Surrogate-model predictions

We ran ML-estimated r2SCAN+rVV10 on TmIn$_3$(110) [Pm$\bar{3}$m] grown on Ta$_3$B$_2$(110) [P4/mbm] and found that its separation work is 3.32 J m⁻².
We ran ML-estimated r2SCAN+rVV10 on Hf$_5$Te$_4$(110) [I4/m] grown on tantalum hemicarbide (01$\bar{1}$1) [P$\bar{3}$m1] and found that its separation work is 1.91 J m⁻².
When a rhodium(111) coating on lanthanum oxyorthosilicate ($\bar{1}$01) is calculated with ML-estimated r2SCAN+rVV10 (remark: this method failed a lab check: a work of adhesion's change between two substrates), the ideal work of separation (W$_{sep}$) is 1.4 J m⁻².
When TmAu(110) [Pm$\bar{3}$m] grown on Nb$_3$Al$_2$C(110) [P4$_1$32] is calculated with ML-estimated r2SCAN+rVV10, the separation work is 2.96 J m⁻².
When tantalum arsenide (103) [I4$_1$md] grown on lithium hydride (100) [Fm$\bar{3}$m] is calculated with ML-estimated r2SCAN+rVV10 (remark: this method failed a lab check: work of separation), the separation work is 0.68 J m⁻².
When tantalum arsenide (103) [I4$_1$md] grown on silver thioarsenite (11$\bar{2}$0) [R3c] is calculated with ML-estimated r2SCAN+rVV10 (remark: this method failed a lab check: work of separation), the separation work is 0.98 J m⁻².
We ran ML-estimated r2SCAN+rVV10 on Ru$_2$Si(100) [Pnma] grown on sodium nitrate (11$\bar{2}$0) [R$\bar{3}$c] (remark: this method failed a lab check: work of separation) and found that its separation work is 1.12 J m⁻².
When Nb$_3$Pt(111) [Pm$\bar{3}$n] grown on thorium mononitride (100) [Fm$\bar{3}$m] is calculated with ML-estimated r2SCAN+rVV10, the separation work is 3.07 J m⁻².
When I41/amd ScPO4(100) on I41/a CaMoO4(112) is calculated with ML-estimated r2SCAN+rVV10, the separation work is 0.62 J m⁻².
We ran ML-estimated r2SCAN+rVV10 on P3121 IrGe4(0001) on Pm-3m Sc3InN(111) and found that its separation work is 3.36 J m⁻².
We ran ML-estimated r2SCAN+rVV10 on Fm-3m Au(100) on Fm-3m Co2FeGa(100) and found that its separation work is 3.6 J m⁻².
We ran ML-estimated r2SCAN+rVV10 on YPt$_3$(110) [Pm$\bar{3}$m] grown on tantalum triselenide (001) [P2$_1$/m] and found that its separation work is 2.07 J m⁻².
When sodium(110) [Im$\bar{3}$m] grown on lithium zinc phosphide (110) [F$\bar{4}$3m] is calculated with ML-estimated r2SCAN+rVV10 (remark: this method failed a lab check: work of separation), the separation work is 0.72 J m⁻².
We ran ML-estimated r2SCAN+rVV10 on TmMg(100) [Pm$\bar{3}$m] grown on dysprosium oxytelluride (102) [I4/mmm] (remark: this method failed a lab check: work of separation) and found that its separation work is 2.02 J m⁻².
We ran ML-estimated r2SCAN+rVV10 on Y$_5$Si$_3$(0001) [P6$_3$/mcm] grown on indium monoselenide (0001) [P$\bar{6}$m2] (remark: this method failed a lab check: work of separation) and found that its separation work is 2.16 J m⁻².
We ran ML-estimated r2SCAN+rVV10 on Cu$_6$Sn$_5$(100) [C2/c] grown on calcium chromate (101) [I4$_1$/amd] (remark: this method failed a lab check: work of separation) and found that its separation work is 0.82 J m⁻².